All results below come from a machine-learned surrogate that estimates what the named method would give; none is a calculation or measurement. Some random noise has been added.

When a single TeSnV defect in diamond-cubic Ge (Fd-3m) is treated with estimated HSE06 hybrid DFT, the total neutral-cluster binding energy is 2.9 eV.
Estimated HSE06 hybrid DFT puts the total binding energy for a vacancy with one Al and one C on neighbouring lattice sites in diamond-cubic Ge (Fd-3m) (remark: all defects neutral) at 0.7 eV.
If you need the binding energy (positive if they attract) (between neutral defects) for an Ag substitutional on Ge adjacent to Pt in an interstitial position in zinc-blende SiGe (an ordered alloy), estimated HSE06 hybrid DFT gives about 1.59 eV.
For the total binding energy (energy released on assembling the neutral cluster from isolated neutral defects) for a single GaMg3V defect in diamond cubic silicon (Fd-3m), the estimated HSE06 hybrid DFT value is 6.0 eV.
The estimated HSE06 hybrid DFT association energy (positive means attraction) for neutral defects for substitutional As complexed with substitutional Al in α-germanium is 1.4 eV.
Applied to Cr on Si's site next to N on Si's site in diamond cubic Si (Fd-3m), estimated HSE06 hybrid DFT gives the E_bind for neutral defects (isolated defects minus complex) as about 2.6 eV.
Modelling an interstitial Au atom trapped by a single SV defect in Ge (germanium) with estimated HSE06 hybrid DFT, one finds that the sequential binding energy (energy with which the preformed neutral cluster holds one further neutral interstitial) is about 3.68 eV.
The entry for an interstitial Na atom added to a vacancy whose nearest neighbours include three Zn in Si (remark: all defects neutral) records the estimated HSE06 hybrid DFT incremental interstitial binding energy as 2.9 eV.
Within the estimated HSE06 hybrid DFT approximation, the E_bind for neutral defects (energy cost of separating the pair) for the Hf-Al pair (Hf_{Ge}–Al_{Si}) in zinc-blende Si0.5Ge0.5 (an ordered alloy) takes the value -0.1 eV.
